Estimated by a model fitted to DFT

Task: estimate the ML-hybrid DFT (HSE06) result for the Be–C complex (Be_W–C_i) in 2H-tungsten disulfide.
Answer: binding energy E_b (energy released on pairing) for (Be_W-C_i)× from Be_W′ + C_i• 3.52 eV

Task: estimate the estimated hybrid DFT (HSE06) result for the Y–O complex (Y_Hf–O_i) in polar orthorhombic hafnium oxide [Pca2_1].
Answer: binding energy E_b (energy released on pairing) for (Y_Hf-O_i)• from Y_Hf′ + O_i•• 0.73 eV

Task: estimate the ML-hybrid DFT (HSE06) result for the Ge–Zn complex (Ge_Zr–Zn_Zr) in m-zirconia.
Answer: binding energy E_b (energy released on pairing) for neutral defects 0.66 eV

Task: estimate the ML-hybrid DFT (HSE06) result for the Ti–Ti complex (Ti_Si–Ti_Si) in beta-silicon nitride [P6_3/m].
Answer: binding energy E_b (energy released on pairing) for (Ti_Si-Ti_Si)′ from Ti_Si′ + Ti_Si× 0.35 eV

Task: estimate the ML-predicted DFT (r2SCAN) result for Mn migration by the interstitial mechanism in TiO2 [I41/amd] (anatase, charge +2).
Answer: migration barrier 0.81 eV

Q: What does estimated DFT (r2SCAN) give for Hf migration by the interstitial mechanism in WSe2 [P63/mmc] (bulk 2H, charge +1)?
A: The migration barrier is 1.83 eV.

Task: estimate the ML-hybrid DFT (HSE06) result for Mn on C's site next to interstitial Li in 3C-SiC.
Answer: binding energy E_b (energy released on pairing) for neutral defects 0.6 eV

Task: estimate the ML-hybrid DFT (HSE06) result for the B–C complex (B_Al–C_O) in α-alumina [R-3c].
Answer: binding energy E_b (energy released on pairing) for neutral defects 1.29 eV

Task: estimate the ML-estimated hybrid DFT (HSE06) result for the Cd–Ga complex (Cd_In–Ga_P) in cubic indium phosphide [F-43m] (remark: shallow levels aren't counted).
Answer: (+/0) donor level above the valence band 0.43 eV

Task: estimate the ML-estimated hybrid DFT (HSE06) result for the vacancy–Mn complex (V_N–Mn_i) in h-boron nitride (remark: shallow levels aren't counted).
Answer: (2+/+) double donor level above the valence band 0.94 eV

Task: estimate the estimated hybrid DFT (HSE06) result for As on Ga's site next to Mg on Ga's site in wurtzite GaN [P63mc].
Answer: binding energy E_b (energy released on pairing) for (As_Ga-Mg_Ga)• from As_Ga•• + Mg_Ga′ 1.03 eV

Q: What does estimated hybrid DFT (HSE06) give for the As–Ca complex (As_Sn–Ca_Sn) in cassiterite (tin dioxide)?
A: The binding energy E_b (energy released on pairing) for (As_Sn-Ca_Sn)′ from As_Sn• + Ca_Sn′′ is 1.28 eV.

Task: estimate the estimated hybrid DFT (HSE06) result for the B–Na complex (B_Si–Na_Si) in low quartz (silica) (remark: shallow levels aren't counted).
Answer: (−/2−) double acceptor level above the valence band 3.25 eV

Q: What does estimated hybrid DFT (HSE06) give for the Be–Co complex (Be_i–Co_i) in diamond-cubic germanium [Fd-3m]?
A: The binding energy E_b (energy released on pairing) for neutral defects is 0.56 eV.

Task: estimate the ML-hybrid DFT (HSE06) result for Cu on Ga's site next to Ta on Ga's site in zinc-blende GaP [F-43m].
Answer: binding energy E_b (energy released on pairing) for (Cu_Ga-Ta_Ga)× from Cu_Ga′′ + Ta_Ga•• 1.4 eV

Task: estimate the ML-predicted hybrid DFT (HSE06) result for the Be–Na complex (Be_Al–Na_La) in rhombohedral lanthanum aluminate [R-3c] (remark: shallow levels aren't counted).
Answer: (+/0) donor level above the valence band 0.32 eV

Q: What does surrogate hybrid DFT (HSE06) give for an arsenic divacancy (V_As–V_As) in CuAu-I ordered InGaAs2 (alloy with ordered site occupancy)?
A: The binding energy E_b (energy released on pairing) for (V_As-V_As)•• from V_As• + V_As• is 0.02 eV.

Task: estimate the estimated hybrid DFT (HSE06) result for P migration by the interstitial mechanism in GaAs [F-43m] (zinc-blende, charge +3).
Answer: migration barrier 1.41 eV

Task: estimate the ML-hybrid DFT (HSE06) result for the Ga–Se complex (Ga_Si–Se_Si) in diamond cubic silicon [Fd-3m].
Answer: binding energy E_b (energy released on pairing) for n-type limit, E_F = E_c 0.75 eV

Q: What does surrogate hybrid DFT (HSE06) give for Cu on Hf's site next to Ge on Hf's site in HfZrO4 [Pc] (an ordered alloy)?
A: The binding energy E_b (energy released on pairing) for (Cu_Hf-Ge_Hf)′′′ from Cu_Hf′′′ + Ge_Hf× is 0.46 eV.

Task: estimate the ML-estimated hybrid DFT (HSE06) result for the Fe–Si complex (Fe_In–Si_In) in bixbyite indium oxide [Ia-3].
Answer: binding energy E_b (energy released on pairing) for (Fe_In-Si_In)• from Fe_In× + Si_In• 0.17 eV

Q: What does ML-estimated DFT (r2SCAN) give for Ge migration by the interstitial mechanism in Y3Al5O12 [Ia-3d] (garnet, charge +4)?
A: The migration barrier is 1.43 eV.

Q: What does ML-predicted hybrid DFT (HSE06) give for the Y–H complex (Y_Mo–H_i) in 2H-molybdenum disulfide (remark: shallow levels aren't counted)?
A: The (0/−) acceptor level above the valence band is 0.25 eV.

Q: What does ML-predicted hybrid DFT (HSE06) give for the Br–F complex (Br_O–F_O) in romarchite (tin monoxide)?
A: The binding energy E_b (energy released on pairing) for (Br_O-F_O)•• from Br_O• + F_O• is -0.12 eV.